Estimated by a model fitted to DFT

compound	space group	case	theory	result
HfSiO4	I41/amd	C_int [0], zircon-type	ML-r2SCAN	long-range migration barrier 1.62 eV
wurtzite BeO	-	S on O moving with a neighbouring V_O with charge 0	surrogate r2SCAN	migration barrier 5.09 eV
α-Al2O3	-	Au_int, q = +2	surrogate HSE06	migration barrier 1.92 eV
TiSi2	-	vacancy-mediated Mn_Si (V_Si partner), C54	ML-predicted r2SCAN	kinetic barrier to long-range diffusion 1.19 eV
ZrSiO4	-	interstitial Fe atoms in charge state +1, zircon-type	surrogate r2SCAN	migration barrier 0.44 eV
β-Si3N4	-	0 state of Zn on interstitial sites	surrogate HSE06	activation energy for migration 0.15 eV
Au	Fm-3m	Nb_Au with a neighbouring V_Au, fcc	estimated r2SCAN	migration barrier 0.92 eV
ZnTe	F-43m	S_int(+1), zinc-blende	ML-predicted r2SCAN	long-range migration barrier 0.59 eV